Estimates for ideal, clean interfaces

[ML-r²SCAN+rVV10] Tl(0001)/rutile-type ZnF2(110) interface (remark: this method failed a lab check: a work of adhesion's change between two substrates): interface separation energy = 0.52 J m-2
[ML-r²SCAN+rVV10] film of Al(111) on HfSiS(001): work of separation per unit area = 0.6 J m-2
[ML-r²SCAN+rVV10] film of Nb5Se4(100) on rhombohedral BaTiO3(11-20) (remark: this method failed a lab check: work of separation): work of separation per unit area = 0.55 J m-2
[ML-r²SCAN+rVV10] Mg(0001)/niobium monoxide-type NbO(110) interface (remark: this method has passed no lab check, and failed one on pairs that react): interface separation energy = 1.99 J m-2
[ML-r²SCAN+rVV10] Pm-3m LaPd3(111) on Fm-3m Ag(100): work of separation per unit area = 2.17 J m-2
[ML-r²SCAN+rVV10] R32 Ni3S2(10-11) on Pm-3m TiIr3(110): work of separation per unit area = 2.9 J m-2
[ML-r²SCAN+rVV10] film of Pd2Si(0001) on LaRu2(111): work of separation per unit area = 2.78 J m-2
[ML-r²SCAN+rVV10] film of TiSi2(111) (Fddd) on FePt(100): work of separation per unit area = 3.88 J m-2
[ML-r²SCAN+rVV10] film of ScPt(110) on Bi(01-12): work of separation per unit area = 1.5 J m-2
[ML-r²SCAN+rVV10] film of AlInAs2(001) [zincblende (100)] on LaAsTe(001): work of separation per unit area = 0.84 J m-2
[ML-r²SCAN+rVV10] film of AlB2-type YSi2(10-11) on Ir4Si5(100): work of separation per unit area = 2.01 J m-2
[ML-r²SCAN+rVV10] film of Yb(100) on ThRh3(110): work of separation per unit area = 3.24 J m-2